rhombohedral CaCN2 (01-12)/tetragonal PbBrF (001) junction, lattice match 2 by ML-r²SCAN+rVV10 with HSE06 band edges => VBO (CaCN2 − PbBrF) 1.94 eV